At the ML-r2SCAN meta-GGA level, intermetallic Ce<sub>2</sub>Ni<sub>15</sub>Ga<sub>2</sub> [R-3m] shows a modulus of elasticity in shear of 72 GPa.